Calculated results with some random noise added

{"compound": "α-Al2O3", "space_group": "R-3c", "system": "F on O's site next to Ge on Al's site", "method": "approximate HSE", "binding energy (positive if bound) for (F_O–Ge_Al) (q = +2) formed from F_O (q = +1) + Ge_Al (q = +1) [eV]": -0.71}
{"compound": "zinc-blende GaAs", "space_group": "F-43m", "system": "N on As's site next to a vacancy of Ga", "method": "approximate HSE", "remark": "v_Ga can rearrange into a lower defect", "binding energy (positive if bound) for (N_As–V_Ga) (q = -1) formed from N_As (q = 0) + V_Ga (q = -1) [eV]": 0.7}
{"compound": "cubic diamond (carbon)", "system": "Si_C-N_C", "method": "approximate HSE", "binding energy (positive if bound) for EF at the CBM [eV]": 1.48}
{"compound": "diamond-cubic germanium", "system": "Si_Ge-N_Ge", "method": "approximate HSE", "binding energy (positive if bound) for (N_Ge–Si_Ge) (q = -1) formed from N_Ge (q = -1) + Si_Ge (q = 0) [eV]": -0.11}
{"compound": "wurtzite AlN", "space_group": "P63mc", "system": "Be on Al's site next to Mg on Al's site", "method": "approximate HSE", "binding energy (positive if bound) for EF at midgap [eV]": -0.6}
{"compound": "ferroelectric orthorhombic hafnium(IV) oxide", "system": "Zr_Hf-Al_Hf", "method": "approximate HSE", "remark": "the host may rearrange around Al_Hf(+1)", "binding energy (positive if bound) for (Al_Hf–Zr_Hf) (q = +1) formed from Al_Hf (q = +1) + Zr_Hf (q = 0) [eV]": 0.28}
{"compound": "monoclinic zirconium(IV) oxide", "space_group": "P21/c, monoclinic", "system": "Nb_Zr-Ga_Zr", "method": "approximate HSE", "binding energy (positive if bound) for (Ga_Zr–Nb_Zr) (q = -1) formed from Ga_Zr (q = -1) + Nb_Zr (q = 0) [eV]": 0.29}
{"compound": "tetragonal strontium titanium trioxide", "space_group": "I4/mcm, tetragonal", "system": "V_Ti-La_Sr", "method": "approximate HSE", "remark": "sensitive to the host's soft mode; the perfect host can distort, which the reference lacks; the host may rearrange around La_Sr–v_Ti(0); La_Sr–v_Ti can rearrange into a lower defect; the host may rearrange around v_Ti(0); v_Ti can rearrange into a lower defect", "binding energy (positive if bound) for neutral defects [eV]": 1.73}
{"compound": "β-gallium sesquioxide", "system": "O_i-Hf_Ga", "method": "approximate HSE", "binding energy (positive if bound) for neutral defects [eV]": 1.75}
{"compound": "bixbyite diindium trioxide", "system": "F_i-Ga_In", "method": "approximate HSE", "remark": "Ga_In–F_i can rearrange into a lower defect; F_i can rearrange into a lower defect", "binding energy (positive if bound) for (Ga_In–F_i) (q = 0) formed from Ga_In (q = 0) + F_i (q = 0) [eV]": 0.49}
{"compound": "indium gallium zinc oxide", "space_group": "P2/m, monoclinic", "system": "W_In-Sn_In, atomically ordered alloy", "method": "approximate HSE", "binding energy (positive if bound) for (Sn_In–W_In) (q = +3) formed from Sn_In (q = +1) + W_In (q = +2) [eV]": -0.61}
{"compound": "alpha-quartz silicon(IV) oxide", "system": "Zr_Si-C_O", "method": "approximate HSE", "remark": "C_O–Zr_Si(+4) has rearranged away from the named sites; C_O–Zr_Si(+4) may not be converged; the host may rearrange around C_O–Zr_Si(+4); a lower state of C_O–Zr_Si(+4) may be missing", "binding energy (positive if bound) for (C_O–Zr_Si) (q = +4) formed from C_O (q = +2) + Zr_Si (q = 0) + 2 h⁺ [eV]": 2.81}